crystal  symmetry  system  functional  tensile surface stress τ averaged over in-plane directions [N/m]
hexagonal HoAuZr  P-62m, no. 189  (10-11) facet  ML-r²SCAN  0.93
orthorhombic TaHfAl3  Cmcm, no. 63  (010) facet  ML-r²SCAN  2.35
orthorhombic BaSi6ON8  Imm2, no. 44  (110) facet  ML-r²SCAN  -0.60
monoclinic LuYO2(O2)  Cm, no. 8  (010) facet  ML-r²SCAN  0.87
BHf4Te5  Immm  (001) surface  ML-r2SCAN+rVV10  0.52
LaNiGaN  P4/nmm  (110) surface  ML-r²SCAN  1.16
triclinic MoSb2O6  P-1, no. 2  (001) facet  ML-r²SCAN  -0.07
orthorhombic Na(NH3)2NH2  C222_1, no. 20  (010) facet  ML-r2SCAN+rVV10  0.12
monoclinic CsRb2Sn6As16  Pm, no. 6  (10-1) facet  ML-r²SCAN  0.17
orthorhombic W2P  Pnma, no. 62  (210) facet  ML-r²SCAN  3.20
cubic zinc pyrovanadate (Zn2V2O7)  Fd-3m, no. 227  (100) facet  ML-r²SCAN  -0.97
monoclinic MgHf2Al4In  C2/c, no. 15  (001) facet  ML-r²SCAN  1.59